Mo$_{2}$MgNiO$_{6}$ in R3, no. 146 / ML-r2SCAN+U and HSE06 / frequency of the highest polar LO mode: 729 1/cm